ML estimates for materials that may not exist (not simulated directly):

With ML-HSE06, we obtain for monoclinic NpK2NaCl8 (No. 10) an estimated energy gap of 1.85 eV.
With ML-GW (G0W0 from r2SCAN), we obtain for Ga2CrO6 (P321) an estimated energy gap of 1.84 eV.
Calculations on monoclinic Ga9Sr6GeN14 (No. 8) with ML-evGW0 yield an estimated energy gap of 1.92 eV.
Calculations on monoclinic NbScF7 (No. 4) with ML-HSE06 yield an estimated energy gap of 2.42 eV.
Calculations on monoclinic WBiO4 (No. 14) with ML-HSE06 yield an estimated energy gap of 0.72 eV.
Calculations on triclinic GeC2NH8At2Br (No. 1) with ML-DD-RSH-CAM with spin-orbit coupling yield an estimated energy gap of 2.88 eV.
With ML-HSE06, we obtain for hexagonal IrMoCdF10 (No. 173) an estimated energy gap of 2.07 eV.
Calculations on orthorhombic ordered PuMnSe0.5S3.5 (No. 65) with ML-HSE06 yield an estimated energy gap of 0.00 eV.
With ML-HSE06, we obtain for orthorhombic C8H12CoBr2O4S (No. 26) an estimated energy gap of 4.19 eV.
With ML-HSE06, we obtain for monoclinic BH15C18O (No. 7) an estimated energy gap of 3.22 eV.
With ML-HSE06, we obtain for tetragonal Sr2PuO10As2 (No. 84) an estimated energy gap of 3.42 eV.
Calculations on CuSb3B4 (I4/mmm) with ML-HSE06 yield an estimated energy gap of 0.00 eV.